- AuNi₆Co (space group P4/mmm, tetragonal): ML-r2SCAN (remark: probably metallic, and in good metals electrons carry most of the heat) minimum lattice thermal conductivity 1.21 W m-1 K-1
- PdCoFeNb₁₂La (space group P3̄1m, trigonal): ML-r2SCAN (remark: probably metallic, and in good metals electrons carry most of the heat) minimum lattice thermal conductivity 0.826 W m-1 K-1